Estimated by a model fitted to DFT

Formula & Functional & W_sep [J m-2] \\
\hline
fcc Al(100) deposited on L12 ThRh3(100) & ML-estimated r²SCAN+rVV10 & 6.36 \\
L21 Co2FeAl(110) deposited on fcc Ag(111) & ML-estimated r²SCAN+rVV10 & 2.82 \\
hexagonal TiSe(10-10) deposited on hexagonal PtSb(10-10) & ML-estimated r²SCAN+rVV10 & 0.64 \\
cubic ZrN(100) deposited on cubic TbHg(111) & ML-estimated r²SCAN+rVV10 & 2.02 \\